## amorphous Ge3Sb38Te59 (at.%)
ML-r²SCAN+rVV10 results
remark: a learned potential made the glass
mean coordination: 2.7

## BaMgMnO4 (space group C2/c, No. 15)
ML-r²SCAN+U and HSE06 results
ionic permittivity: 10.2

## Fm-3m NaCl(100) on C2/m As2Te3(001)
ML-r²SCAN+rVV10 results
interface dipole: -0.17 eV

## Y2ZnSi (space group Cmcm, No. 63)
ML-DFT (r2SCAN) results
volume: 23.3 Å³/atom

## Au7Sn3 (space group C2/m, No. 12)
ML-DFT (r2SCAN) results
reflectance (450 nm): 69.8 %

## AuLiS2 (space group I-42m), at 300 K
ML-r²SCAN+rVV10 results
frequency below which heat is carried (90%): 108 cm-1

## Be(0001) in contact with PtCoO2(11−20) (delafossite structure)
ML-r²SCAN+rVV10 results
spacing: 1.59 Å

## SrAl2MoO7 (space group P21/c)
ML-DFT (r2SCAN) results
Young's modulus: 110 GPa

## Cs4LaUMnCl12 (space group P2/m, No. 10)
ML-r²SCAN + spin-orbit coupling results
conduction spin splitting: 0.0 meV

## Sr3CeTi2N6 (space group C2/m)
ML-DFT (r2SCAN) results
formation energy with spin-orbit coupling: -1.38 eV/atom

## Sr3Mn2CeO9 (space group P-3m1, No. 164)
ML-r²SCAN+U results
transverse sound speed: 3.94 km/s

## C17H16Pd2 (space group P-31m, No. 162)
ML-r²SCAN+rVV10 results
density: 2.12 g/cm³